Machine-learning estimates, not calculations

compound & method & remark & result \\
\hline
La(111) on an α-cristobalite-type SiO2(101) substrate & estimated r2SCAN+rVV10 & this method failed a lab check: a work of adhesion's change between two substrates & interface separation energy 0.34 J m-2 \\
C2/m Nb6C5(11-1) on P4/mmm FePt(001) & estimated r2SCAN+rVV10 & - & work of separation per unit area 3.76 J m-2 \\
P-3m1 Ti2O(01-11)/F-43m AlAs(100) & estimated r2SCAN+rVV10 & this method failed a lab check: work of separation & work of separation per unit area 2.18 J m-2 \\
F-43m ZnS(110)/I4mm BaSrTi2O6(110) [perovskite (100)] & estimated r2SCAN+rVV10 & - & work of separation per unit area 0.58 J m-2 \\
Sc(0001) on a BaO(110) substrate & estimated r2SCAN+rVV10 & this method failed a lab check: a work of adhesion's change between two substrates & interface separation energy 2.13 J m-2 \\
I4_1/amd Sn(110)/I4_1/amd CaCrO4(110) & estimated r2SCAN+rVV10 & this method failed a lab check: work of separation & work of separation per unit area 0.45 J m-2 \\
Cmcm YSi(001)/P3_121 IrGe4(0001) & estimated r2SCAN+rVV10 & - & work of separation per unit area 2.34 J m-2 \\
P6/mmm YbSi2(11-20)/R-3m PdCoO2(01-15) & estimated r2SCAN+rVV10 & - & work of separation per unit area 3.11 J m-2 \\
P6_3/mmc Zr(10-10)/Pm-3m VRh3(100) & estimated r2SCAN+rVV10 & - & work of separation per unit area 5.08 J m-2 \\
P6_222 NbSi2(0001)/I4/mmm Ba2SnO4(001) & estimated r2SCAN+rVV10 & this method failed a lab check: work of separation & work of separation per unit area 1.25 J m-2 \\
P6/mmm TaB2(10-12)/P6_3/mmc Mg(10-10) & estimated r2SCAN+rVV10 & - & work of separation per unit area 2.29 J m-2 \\
Pm-3m LuMg(110)/Fd-3m LaNi2(111) & estimated r2SCAN+rVV10 & - & work of separation per unit area 2.2 J m-2 \\
R-3c LaAlO3(11-20)/F-43m ScNiBi(110) & estimated r2SCAN+rVV10 & - & work of separation per unit area 1.12 J m-2 \\
P6_3/mmc Ru(10-10)/I4/mmm TiAl3(101) & estimated r2SCAN+rVV10 & - & work of separation per unit area 4.89 J m-2 \\
Im-3m Fe(100)/Cmcm Hf3AlN(021) & estimated r2SCAN+rVV10 & - & work of separation per unit area 4.81 J m-2 \\
Pm-3m ScPd3(111)/Cmc2_1 Ca3Ti2O7(110) & estimated r2SCAN+rVV10 & this method failed a lab check: work of separation & work of separation per unit area 1.43 J m-2 \\
P6_3/mmc NbSe2(0001)/Pm-3n Mo3Ge(111) & estimated r2SCAN+rVV10 & - & work of separation per unit area 2.46 J m-2 \\
R3m NiS(11-20)/I4_1/amd Sn(100) & estimated r2SCAN+rVV10 & - & work of separation per unit area 1.15 J m-2 \\
R-3m CuRhO2(10-11)/Fm-3m ScN(100) & estimated r2SCAN+rVV10 & - & work of separation per unit area 1.77 J m-2 \\
Pnma Cr3C(011)/P6_3/mmc Mg(10-10) & estimated r2SCAN+rVV10 & - & work of separation per unit area 2.89 J m-2 \\
Fm-3m MgO(100)/P6_3/mmc K3As(0001) & estimated r2SCAN+rVV10 & - & work of separation per unit area 0.25 J m-2 \\
Fm-3m Au(100)/Fm-3m Ir(100) & estimated r2SCAN+rVV10 & - & work of separation per unit area 3.47 J m-2 \\
P6_3/m Ti3Se4(10-10)/R-3m Pt3Te4(0001) & estimated r2SCAN+rVV10 & - & work of separation per unit area 1.01 J m-2 \\
Pm-3m ScRh3(100)/I-4 Cu2ZnSnSe4(001) & estimated r2SCAN+rVV10 & this method failed a lab check: work of separation & work of separation per unit area 2.72 J m-2 \\